Machine-learning estimates for real and hypothetical materials

With ML-r²SCAN with HSE06 band edges, we obtain for N on O's site in BaSiO3 in P-1 (remark: further charges may be stable) a transition level above valence band (0/-1) of 2.41 eV.
With ML-r²SCAN, we obtain for an amorphous SiO2/HfO2 gate stack with 75% Ag–25% Tl oxide dipole layer (remark: a learned potential made the glass; this method failed a lab check; the HfO2 is largely crystalline) a threshold shift of -0.967 V.
Calculations on Pb2MnTiO6 in I4mm with ML-r²SCAN yield a mean electron mass of 1.84 m_e.
With ML-r²SCAN, we obtain for RbLiBaZnF6 in F-43m, cubic a mean electron mass of 0.55 m_e.
With ML-r²SCAN+rVV10, quasi-harmonic to first order, we obtain for Sc2AgTe in P63/mmc a mean linear thermal expansion at 300 K by r2SCAN of 13.6 10⁻⁶/K.
With ML-r²SCAN+rVV10 with HSE06 band edges, we obtain for Cl on Se's site in Cd3ZnSe4 in P-43m (in the growth that favours it most) (remark: further charges may be stable) a formation energy with Fermi level in mid gap of -0.06 eV.
Calculations on the point defect O_i in InAsO4 in I41/amd, tetragonal with ML-r²SCAN with HSE06 band edges (remark: further charges may be stable) yield a transition level above valence band (+1/0) of 1.41 eV.
With ML-r²SCAN with HSE06 band edges, we obtain for the ScNiGa2–GaN(10-10) interface (remark: this method failed a lab check) an electron barrier of 0.90 eV.